At the ML-r2SCAN+rVV10 level, amorphous Fe54Zr31B15 oxide (remark: a learned potential made the glass) shows a density of 4.91 g/cm³.
According to ML-r2SCAN+rVV10, melt-quenched amorphous As–Sb–Se (12 at.% As, 14 at.% Sb and 74 at.% Se) (remark: a learned potential made the glass) has a density of 4.66 g/cm³.
According to ML-r2SCAN+rVV10, melt-quenched amorphous As–P–Te (52 at.% As, 7 at.% P and 41 at.% Te) (remark: a learned potential made the glass) has a density of 5.15 g/cm³.
According to ML-r2SCAN+rVV10, a-Ag–In (79 at.% Ag and 21 at.% In) (remark: a learned potential made the glass) has a density of 8.24 g/cm³.
At the ML-r2SCAN+rVV10 level, melt-quenched amorphous Ge–Sb–Te (28 at.% Ge, 20 at.% Sb and 52 at.% Te) (remark: a learned potential made the glass) shows a density of 5.70 g/cm³.
At the ML-r2SCAN+rVV10 level, melt-quenched amorphous magnesium zinc oxide (Mg0.56Zn0.44O) (remark: a learned potential made the glass) shows a density of 4.08 g/cm³.
According to ML-r²SCAN, melt-quenched amorphous W–Ti–N (86 at.% W, 10 at.% Ti and 4 at.% N) (remark: a learned potential made the glass) has a density of 16.56 g/cm³.
At the ML-r2SCAN+rVV10 level, melt-quenched amorphous aluminum hafnium oxide (Hf/(Al+Hf) = 0.03) (remark: a learned potential made the glass) shows a density of 3.45 g/cm³.
At the ML-r²SCAN level, a-Co–Hf–B (84 at.% Co, 9 at.% Hf and 7 at.% B) (remark: a learned potential made the glass) shows a density of 9.69 g/cm³.
According to ML-r2SCAN+rVV10, melt-quenched amorphous Hf-Al-B-O-N (cation ratio Hf:Al:B = 47:43:10, N/(N+O) = 0.67) (remark: a learned potential made the glass) has a density of 6.94 g/cm³.
At the ML-r2SCAN+rVV10 level, melt-quenched amorphous TaNbGeOx (Ta:Nb:Ge = 52:40:8) (remark: a learned potential made the glass) shows a density of 5.81 g/cm³.
At the ML-r2SCAN+rVV10 level, amorphous Nb57Ta43 oxide (remark: a learned potential made the glass) shows a density of 5.48 g/cm³.